Estimates, from a fitted model

For each compound: ML-estimated mean atomic volume [Å³]; ML-estimated thermal conductivity [W/(m K)]; ML-estimated Debye characteristic temperature [K]
Al₄ZnSe₇: 24.0 2.13 270
Hg₂KAsO₄: 17.62 1.05 176
Bi₃La₅TeS₆O₃₃: 13.71 1.32 339
H₈PtC₂S₃Br₂O₄: 14.47 1.16 194
Os₃Nd: 17.49 8.9 209
Sc₂MgGe₂: 19.48 14.5 433
Ho₇B₂Au₂: 22.9 3.40 217
CrCo: 11.43 43.5 526
SnTe0.4S0.6: 27.4 0.69 192
NiNd₅Cs₃O₁₀: 18.49 1.15 278
NiH₇N₂C₅BrO₄: 11.15 2.22 296
TbSe₂BrO₄: 18.49 1.80 222
Ru3S2H2C8O8: 16.47 3.96 226
VNdLi₂P₄O₁₅: 12.36 2.45 469
Cr₁.₀₂Ru₀.₉₈O₃: 9.84 9.6 540
SrCuAs2S7: 22.9 1.08 245
CsB₉H₅GeBr₅: 18.31 1.28 182
H5GeCN2Cl: 11.93 1.75 274
Rb₃NaGeO₄: 18.84 0.87 249
WGdBa₂O₆: 15.14 2.37 364
Mn₃Si₀.₃₆P₀.₆₄: 12.17 3.18 455
K2TeO2Cl4·2H2O [P-1]: 17.83 0.78 195
YAsH₆CNO₅: 10.33 1.21 347
LiGe₂As₃O₁₂: 12.27 5.7 472
Mn₃AsH₇O₅: 10.03 2.13 399
FeGa₂Ba₄Se₆F₄: 23.4 1.30 228
BaPLiO₄: 13.49 2.14 396
Ag₂KSbO₄: 15.58 1.61 249
CsH₇C₂S₂O₄ [Pna2₁]: 13.29 0.99 208
WScC₂ [Pnma]: 11.20 23.2 574
WHoBrO₄: 17.47 2.56 253
Te₄RhAu: 25.2 6.5 187